AgLa2O2P2Pd in Amm2, no. 38 | ML-r2SCAN meta-GGA | sunlight absorbed by an opaque piece 63 %
Sr2Pt3CrGe4 in P-4m2 | ML-r2SCAN meta-GGA | sunlight absorbed by an opaque piece 42 %
Sb6AgSe3S2 in C2/m | ML-r2SCAN meta-GGA | sunlight absorbed by an opaque piece 42 %
Pd7Sn in Fm-3m, no. 225 | ML-r2SCAN meta-GGA | sunlight absorbed by an opaque piece 31 %